Estimated by a model fitted to DFT

Within surrogate HSE06, zinc substituting for gallium complexed with the manganese interstitial in GaN (gallium nitride) is found to have a binding energy (neutral pair from neutral constituents, isolated defects minus complex) of 2.99 eV.
Mg on C's site next to Sb on Si's site in 4H-SiC (space group P63mc) was studied in ML-predicted HSE06 (remark: shallow levels aren't counted), where its ε(2+/+) − E_v equals 0.5 eV.
Within ML-estimated HSE06, Cu on B's site next to P on B's site in h-BN (space group P63/mmc) (remark: shallow levels aren't counted) is found to have an ε(0/-) − E_v of 4.26 eV.
Within estimated HSE06, the oxygen vacancy complexed with interstitial aluminum in corundum (alumina) (remark: shallow levels aren't counted) is found to have an E_c − ε(0/-) of 0.84 eV.
Lu on Si's site next to Te on Si's site in diamond cubic Si (space group Fd-3m) was studied in estimated HSE06, where its binding energy (Lu_{Si}⁻ + Te_{Si}⁺ ⇌ (Lu_{Si}-Te_{Si})⁰, isolated defects minus complex) equals 1.12 eV.
Lanthanum substituting for hafnium complexed with the lithium interstitial in HfO₂ (hafnium oxide) (space group No. 29) was studied in ML-HSE06 (remark: shallow levels aren't counted), where its ε(+/0) − E_v equals 0.61 eV.
Nitrogen substituting for oxygen complexed with the sodium interstitial in baddeleyite (zirconia) was studied in ML-estimated HSE06 (remark: shallow levels aren't counted), where its ε(5+/3+) − E_v equals 1.47 eV.